Properties predicted by machine learning for possibly hypothetical materials (not first-principles results)

Al<sub>0.9375</sub>In<sub>0.0625</sub>As–In<sub>0.0625</sub>Al<sub>0.875</sub>Ga<sub>0.0625</sub>As<sub>0.8125</sub>Sb<sub>0.1875</sub> heterointerface, (001) orientation, at the in-plane lattice constant of Al<sub>0.9375</sub>Ga<sub>0.0625</sub>As; ML-HSE06 + SOC (remark: this method failed a lab check); conduction-band edge of In<sub>0.0625</sub>Al<sub>0.875</sub>Ga<sub>0.0625</sub>As<sub>0.8125</sub>Sb<sub>0.1875</sub> above that of In<sub>0.0625</sub>Al<sub>0.9375</sub>As: -0.03 eV
amorphous Fe47Ni35P18; ML-r2SCAN (remark: a learned potential made the glass; the modulus is about 15% above a fully relaxed glass's); elastic modulus: 135 GPa
amorphous aluminum magnesium phosphorus oxide (Al<sub>0.66</sub>Mg<sub>0.24</sub>P<sub>0.1</sub>O<sub>1.48</sub>); ML-r²SCAN+rVV10 (remark: a learned potential made the glass); formation energy relative to the pure elements: -3.09 eV/atom
AlSr<sub>3</sub>Sb<sub>3</sub> (space group Cmce, orthorhombic), Sb<sub>Al</sub>; ML-r²SCAN+rVV10 with HSE06 band edges (remark: further charges may be stable); E(+/0) - E<sub>VBM</sub>: 0.40 eV
amorphous yttrium silicon phosphorus oxide (Y<sub>0.54</sub>Si<sub>0.41</sub>P<sub>0.05</sub>O<sub>1.755</sub>); ML-r²SCAN with HSE06's shift (remark: a learned potential made the glass; this method failed a lab check); estimated Tauc-plot optical bandgap: 6.23 eV
RuBaB(111) surface (space group Pnma, orthorhombic); ML-r2SCAN; vacuum work function: 2.23 eV
pyroxene-type BiGaO<sub>3</sub>(100) deposited on trigonal SiO<sub>2</sub>(10-10); ML-r²SCAN+rVV10 with HSE06 band edges; valence-band edge of BiGaO<sub>3</sub> above that of SiO<sub>2</sub>: 1.86 eV
CdMg<sub>2</sub>Li<sub>6</sub>Si<sub>3</sub> (space group P6<sub>3</sub>/mmc, hexagonal); ML-r2SCAN; ω<sub>p</sub>: 1.77 eV
Ca<sub>3</sub>Cs<sub>2</sub>I<sub>8</sub>(10-2) surface (space group C2/m, monoclinic); ML-r²SCAN+rVV10; surface energy per unit area: 0.19 J m-2
amorphous silicon aluminum strontium oxide (Si<sub>0.58</sub>Al<sub>0.21</sub>Sr<sub>0.21</sub>O<sub>1.685</sub>); ML-r2SCAN (remark: a learned potential made the glass); estimated bandgap with tail states: 4.44 eV
W3Se5S5 (space group C2); ML-r²SCAN+rVV10; CBM effective mass: 0.82 m_e
Sc<sub>5</sub>Y<sub>2</sub>Nd<sub>3</sub>O<sub>15</sub> (space group I222, orthorhombic); ML-r2SCAN; formation energy per atom: -3.78 eV/atom